Output of a DFT surrogate for materials that may not exist (not calculations)

When V3RuNb (C2/m) is calculated with ML-DFT (r2SCAN), the absorptive part of the interband relative permittivity at 1.5 eV is 41.2.